A fitted model's guesses for real and hypothetical materials

Calculations on a (0001) slab of As1 Ba2 Li2 P1 (space group #187) with ML-r2SCAN+rVV10 yield an ionization potential of 2.19 eV.